A fitted model's guesses (not calculations)

ML-r2SCAN+rVV10 with HSE06 band edges predicts that P42/nmc Zn3P2(101) on P-421m BaS3(001), fit 2 has a ΔEv (film relative to the substrate) of 1.61 eV. ML-r2SCAN+rVV10 with HSE06 band edges gives orthorhombic CaSnO3 (010) on Mg3Sb2 (01-11), fit 2 a ΔEv (film relative to the substrate) of -3.78 eV. ML-r2SCAN+rVV10 with HSE06 band edges predicts that Pnma Sb2Se3(101) on Ibam SiSe2(010) has a ΔEv (film relative to the substrate) of 0.55 eV. ML-r2SCAN+rVV10 with HSE06 band edges gives RbTbS2 (10-14) on Sb2S3 (100) (remark: 4f levels left out) a ΔEv (film relative to the substrate) of 0.05 eV. ML-r2SCAN+rVV10 with HSE06 band edges gives Fddd Sc2S3(001) on P-62m CaAgP(10-10) a ΔEv (film relative to the substrate) of -1.89 eV. ML-r2SCAN+rVV10 with HSE06 band edges predicts that Cu2HgGeS4 (001) on SiO2 (001) (P41212) has a ΔEv (film relative to the substrate) of 3.21 eV. ML-r2SCAN+rVV10 with HSE06 band edges gives F-43m CuCl(110) on P-3m1 SrMg2N2(0001) a ΔEv (film relative to the substrate) of -0.30 eV. ML-r2SCAN+rVV10 with HSE06 band edges gives tetragonal GeO2 (100) on NbFeSb (110) a ΔEv (film relative to the substrate) of -2.95 eV. ML-r2SCAN+rVV10 with HSE06 band edges gives SrAl4O7 (100) on ScVO4 (100) a ΔEv (film relative to the substrate) of 0.66 eV. ML-r2SCAN+rVV10 with HSE06 band edges gives NdSe2 (100) on InSe (0001) (P63/mmc) (remark: 4f levels left out) a ΔEv (film relative to the substrate) of 0.28 eV. ML-r2SCAN+rVV10 with HSE06 band edges predicts that LaInO3 (100) on CuScO2 (10-10) has a ΔEv (film relative to the substrate) of -1.78 eV. ML-r2SCAN+rVV10 with HSE06 band edges predicts that BaMg2As2 (10-11) on BaO (100) has a ΔEv (film relative to the substrate) of 1.92 eV. ML-r2SCAN+rVV10 with HSE06 band edges gives R-3m RbSmS2(10-11) on Fd-3m MgAl2O4(110) (remark: 4f levels left out) a ΔEv (film relative to the substrate) of 2.16 eV. ML-r2SCAN+rVV10 with HSE06 band edges predicts that PbSe (110) on Cu2O (110) has a ΔEv (film relative to the substrate) of 0.29 eV. ML-r2SCAN+rVV10 with HSE06 band edges gives F-43m SiC(110) on F-43m BeS(111)B a ΔEv (film relative to the substrate) of 0.78 eV. ML-r2SCAN+rVV10 with HSE06 band edges predicts that R3m GeTe(11-20) on R-3m MgAl2Se4(0001) has a ΔEv (film relative to the substrate) of 0.66 eV.